# Surrogate-model predictions for real and hypothetical materials

formula	symmetry	system	method	remark	result
Ba2MgBiSb	Cmc21	Ta on Mg's site	ML-r2SCAN+rVV10 with HSE06 band edges	further charges may be stable	transition level ε(+/0) measured from the VBM 0.7 eV
BaCuNpSe₃	P2₁/m	(010) surface	ML-r2SCAN+rVV10	-	ionization potential 3.4 eV
CuZn (110)/rhombohedral trifluoride-structured AlF₃ (112̄0) stack	-	-	ML-r2SCAN+rVV10 with HSE06 band edges	-	n-type SBH 1.7 eV
Rb₂NaGaAs₂	Ibam	migration of the rubidium vacancy, ion charge: 3, path: the easiest	ML-HSE06 on a learned potential's paths	-	E_mig 0.4 eV
Y₂Cr₃S₁₂	P1̄	-	ML-r²SCAN	-	high-frequency dielectric constant ε∞ (r2SCAN) 9
a-Si₀.₅₇La₀.₂₁Ti₀.₁₅Ta₀.₀₇Ox	-	-	ML-r2SCAN+rVV10	a learned potential made the glass	density ρ 3.9 g/cm^3
Os (0001)/SiC (110) (zinc blende type) stack	-	-	ML-r2SCAN+rVV10 with HSE06 band edges	-	n-type SBH 0.8 eV
P42/mnm CrO2(110) on I-42m Cu2CdGeSe4(103)	-	-	ML-r2SCAN+rVV10 with HSE06 band edges	this method failed a lab check	n-type SBH 0.5 eV
Hf₂AlSbP₄O₁₆	Pmn2₁	(010) surface, from the bulk band edges	ML-r²SCAN	-	ionization potential 7.9 eV
Mg₂NiAg	P4/mmm	(101) surface	ML-RPBE	-	RPBE-calculated carbon adsorption energy ΔE_C* 2.6 eV
Na (110) (Im3̄m)/OsSb₂ (010) (Pnnm) interface	-	-	ML-r2SCAN+rVV10	this method failed a lab check	work of separation 1.2 J/m²
Ca2HgSe3	C2/c	(310) surface	ML-r2SCAN+rVV10	-	surface energy per unit area 0.5 J/m²